A fitted model's guesses for known or invented materials:

Calculations on H at an interstitial site (H_{i}) in titania (TiO2) (Pbcn) with ML-HSE06 (remark: further charges may be stable) yield a (+/0) defect level below the bottom of the conduction band of 0.38 eV.
Calculations on interstitial S (S_{i}) in W6TaKS14 (P-6) with ML-r²SCAN+rVV10 with HSE06 band edges (remark: further charges may be stable) yield a (+/0) defect level below the bottom of the conduction band of 1.70 eV.
Calculations on Hf on Li's site in Li2HfS2O (C2/m) with ML-r²SCAN with HSE06 band edges (remark: further charges may be stable) yield a (+/0) defect level below the bottom of the conduction band of 0.22 eV.
With ML-DD-RSH-CAM, we obtain for a missing O atom (v_{O}) in yttria (Y2O3) (Ia-3) (remark: further charges may be stable) a (+/0) defect level below the bottom of the conduction band of 1.87 eV.
Calculations on interstitial Lu in LaLuSe3 (P1) with ML-r²SCAN with HSE06 band edges (remark: further charges may be stable) yield a (+/0) defect level below the bottom of the conduction band of 0.00 eV.
With ML-HSE06, we obtain for Fe at the Zn position (Fe_{Zn}) in ZnTbCsSe3 (Cmcm) (remark: further charges may be stable; 4f levels left out) a (+/0) defect level below the bottom of the conduction band of 2.22 eV.
With ML-DD-RSH-CAM, we obtain for Co on Lu's site in Li4Y3LuSe8 (F-43m) (remark: further charges may be stable) a (+/0) defect level below the bottom of the conduction band of 2.42 eV.
Calculations on Ba on Cs's site in Cs2ZnSnS4 (I-4) with ML-r²SCAN with HSE06 band edges (remark: further charges may be stable) yield a (+/0) defect level below the bottom of the conduction band of 0.63 eV.
Calculations on Al at the Mg position (Al_{Mg}) in ZnMgGe2As4 (I-4) with ML-DD-RSH-CAM (remark: further charges may be stable) yield a (+/0) defect level below the bottom of the conduction band of 0.00 eV.
Calculations on a Cl antisite on the O site (Cl_{O}) in MoErO4Cl (C2/m) with ML-r²SCAN with HSE06 band edges (remark: further charges may be stable; 4f levels left out) yield a (+/0) defect level below the bottom of the conduction band of 1.46 eV.
With ML-r²SCAN with HSE06 band edges, we obtain for a Se antisite on the Ba site (Se_{Ba}) in BaCuSe2O6 (Pmn2_1) (remark: further charges may be stable) a (+/0) defect level below the bottom of the conduction band of 2.44 eV.
With ML-r²SCAN with HSE06 band edges, we obtain for O on N's site in La5O2NSe4 (C2/m) (remark: further charges may be stable) a (+/0) defect level below the bottom of the conduction band of 0.04 eV.
Calculations on Si at the Ga position (Si_{Ga}) in AlGa4Sb5 (R3m) with ML-HSE06 (remark: further charges may be stable) yield a (+/0) defect level below the bottom of the conduction band of 0.00 eV.
Calculations on H at an interstitial site (H_{i}) in MnHgO4 (Pbcm) with ML-HSE06 (remark: further charges may be stable) yield a (+/0) defect level below the bottom of the conduction band of 0.91 eV.
Calculations on Zr on Y's site in YF3 (P63/m) with ML-r²SCAN with HSE06 band edges (remark: further charges may be stable) yield a (+/0) defect level below the bottom of the conduction band of 2.74 eV.
Calculations on Nb at the Hf position (Nb_{Hf}) in Zr3HfO8 (P1) with ML-r²SCAN with HSE06 band edges (remark: further charges may be stable) yield a (+/0) defect level below the bottom of the conduction band of 1.88 eV.
With ML-HSE06, we obtain for F on O's site in KSi2O3N (P6322) (remark: further charges may be stable) a (+/0) defect level below the bottom of the conduction band of 1.29 eV.
Calculations on N at the S position (N_{S}) in iridium sesquisulfide (Ir2S3) (Pbcn) with ML-r²SCAN with HSE06 band edges (remark: further charges may be stable) yield a (+/0) defect level below the bottom of the conduction band of 1.53 eV.
Calculations on Al on Mg's site in Mg3N2 (Ia-3) with ML-r²SCAN with HSE06 band edges (remark: further charges may be stable) yield a (+/0) defect level below the bottom of the conduction band of 0.03 eV.
With ML-HSE06, we obtain for Zr at the Y position (Zr_{Y}) in Ga3YO6 (P-1) (remark: further charges may be stable) a (+/0) defect level below the bottom of the conduction band of 0.09 eV.
Calculations on a missing O atom (v_{O}) in B2SiO5 (P2_1/c) with ML-HSE06 (remark: further charges may be stable) yield a (+/0) defect level below the bottom of the conduction band of 5.43 eV.
Calculations on Dy on Ge's site in GeTe (R3m) with ML-r²SCAN+rVV10 with HSE06 band edges (remark: further charges may be stable; 4f levels left out) yield a (+/0) defect level below the bottom of the conduction band of 0.00 eV.
With ML-r²SCAN+rVV10 with HSE06 band edges, we obtain for Ba at the Ag position (Ba_{Ag}) in InAgGeTe4 (I-4) (remark: further charges may be stable) a (+/0) defect level below the bottom of the conduction band of 0.11 eV.
With ML-DD-RSH-CAM, we obtain for a missing Se atom (v_{Se}) in Zn4Te2SeS (I-42d) (remark: further charges may be stable) a (+/0) defect level below the bottom of the conduction band of 1.34 eV.
Calculations on Sb on Fe's site in Fe5Si11 (Cm) with ML-HSE06 (remark: further charges may be stable) yield a (+/0) defect level below the bottom of the conduction band of 0.23 eV.
Calculations on Al at the Mg position (Al_{Mg}) in magnesium metastannate (MgSnO3) (R3c) with ML-HSE06 (remark: further charges may be stable) yield a (+/0) defect level below the bottom of the conduction band of 0.02 eV.
With ML-r²SCAN with HSE06 band edges, we obtain for As at the O position (As_{O}) in magnesium selenite (MgSeO3) (Pnma) (remark: further charges may be stable) a (+/0) defect level below the bottom of the conduction band of 3.15 eV.
Calculations on interstitial O (O_{i}) in KHf2P3O12 (R-3c) with ML-r²SCAN with HSE06 band edges (remark: further charges may be stable) yield a (+/0) defect level below the bottom of the conduction band of 5.75 eV.
Calculations on Be on O's site in Sr7Hf(BO3)6 (R-3) with ML-DD-RSH-CAM (remark: further charges may be stable) yield a (+/0) defect level below the bottom of the conduction band of 2.90 eV.
With ML-HSE06, we obtain for interstitial Si (Si_{i}) in calcium metasilicate (CaSiO3) (R-3) (remark: further charges may be stable) a (+/0) defect level below the bottom of the conduction band of 2.15 eV.
Calculations on Sr at the Ag position (Sr_{Ag}) in Ag4Rb2S3 (C2/m) with ML-DD-RSH-CAM (remark: further charges may be stable) yield a (+/0) defect level below the bottom of the conduction band of 0.10 eV.
With ML-HSE06, we obtain for H at an interstitial site (H_{i}) in Au3Y3Sb4 (I-43d) (remark: further charges may be stable) a (+/0) defect level below the bottom of the conduction band of 0.02 eV.